Predictions of a model fitted to DFT for known or invented materials (not calculations).

ML-r2SCAN+rVV10 run on Pm-3m KZnF3(100) on P21/c ZrO2(110) (remark: this method failed a lab check) finished: work of separation = 1.65 J/m²
ML-r2SCAN+rVV10 run on Pmn21 Cu3PSe4(010) on I-42d CuInSe2(110) (remark: this method failed a lab check) finished: work of separation = 0.52 J/m²
ML-r2SCAN+rVV10 with HSE06 band edges run on monoclinic K₂Sc₂SnS₆ (C2/m), zinc at the tin position (remark: further charges may be stable) finished: transition level above valence band (0/-1) = 0.89 eV
ML-DFT-r2SCAN run on tetragonal Ir₃Nb (I4/mcm), neutral niobium vacancy, at the Nb-rich extreme finished: formation energy = 4.86 eV
ML-DFT-r2SCAN run on orthorhombic OsP₂ (001) surface (Fddd) finished: surface energy = 2.01 J/m²
ML-DFT-r2SCAN run on interface between Be₃Zr and a-Al₂O₃ (remark: a learned potential made the glass) finished: unrelaxed work of separation = 2.98 J/m²
ML-r2SCAN+rVV10 run on orthorhombic Ba₂CdP₂ (P2₁2₁2) finished: electron effective mass = 0.37 electron masses
ML-DFT-r2SCAN run on GdTaO4 (Pccn), (010) surface finished: ionization energy = 7.45 eV
ML-r2SCAN+rVV10 run on triclinic Ag₅Hf₂F₁₃ (P1) finished: formation energy = -2.66 eV per atom
ML-DFT-r2SCAN run on orthorhombic PdNi₁₄Sb (Pmn2₁) finished: formation energy = 0.04 eV per atom
ML-DFT-HSE06 run on ferroelectric perovskite CdTiO₃ (Pna2₁) finished: electronic permittivity = 5.52
ML-r2SCAN+rVV10 run on a-Al₀.₆La₀.₂₄Ti₀.₁₆O₁.₅₈ (remark: a learned potential made the glass) finished: Young's modulus = 113 GPa